Estimates for ideal, clean interfaces

ML-estimated r²SCAN+rVV10 run on I4/mmm In(101) on P63/mmc PtSb(10-10) finished: ideal work of separation (W_sep) = 1.31 J/m²
ML-estimated r²SCAN+rVV10 run on NbSi2 (11−21) (C40 structure)–Zn (0001) interface (remark: this method has passed no lab check, and failed one on pairs that react) finished: separation work = 2.24 J/m²